## Mo3Zn4O12 [Pnma, #62], neutral oxygen vacancy, in the oxygen-rich limit
ML-r2SCAN+U results
formation energy: 4.12 eV

## triclinic Ca2V2O7(101) covered by cubic VH2(111), lattice match 2
ML-r2SCAN+rVV10 with HSE06 band edges results
remark: this method failed a lab check
electron barrier: 0.75 eV